Estimated by a model fitted to DFT

1. P-3m1 Ti2O(0001) on Fm-3m HoTe(100): surrogate r2SCAN+rVV10 work of separation 2.3 J/m²
2. C2/m Nb6C5(110) on I41/amd Mg2NF(101): surrogate r2SCAN+rVV10 (remark: this method failed a lab check: work of separation) work of separation 1.4 J/m²
3. film of ZrSiSe (001) (P4/nmm) on NbSb₂ (10-1) (C2/m): surrogate r2SCAN+rVV10 work of separation 0.5 J/m²
4. Ag (001)/Ti-terminated Ti₂AlN (0001) (211 MAX structure) interface: surrogate r2SCAN+rVV10 (remark: this method has passed no lab check, and failed one on pairs that react) work of separation 3.3 J/m²
5. film of Ta₂N (11-2-1) (P-31m) on MgF₂ (101) (P4₂/mnm): surrogate r2SCAN+rVV10 (remark: this method failed a lab check: work of separation) work of separation 1.2 J/m²
6. film of WSi₂ (001) (I4/mmm) on MgBr₂ (0001) (P-3m1): surrogate r2SCAN+rVV10 (remark: this method failed a lab check: work of separation) work of separation 0.3 J/m²
7. film of Cu₁₅Si₄ (100) (I-43d) on MgTa₂O₆ (100) (P4₂/mnm): surrogate r2SCAN+rVV10 (remark: this method failed a lab check: work of separation) work of separation 0.8 J/m²
8. Ce (111)/VC (001) (rock salt structure) interface: surrogate r2SCAN+rVV10 (remark: this method has passed no lab check, and failed one on pairs that react) work of separation 2.9 J/m²